Rough figures, taken from calculations and perturbed at random

Q: What does approximate r2SCAN give for interstitially diffusing C in the +4 charge state in In2O3 (space group Ia-3) (bixbyite)?
A: The migration energy (in all three dimensions) is 1.84 eV.

Task: estimate the approximate HSE06 result for an As_Ga substitution in zinc-blende GaAs (space group F-43m).
Answer: (+1/0) level measured from the valence band maximum 0.82 eV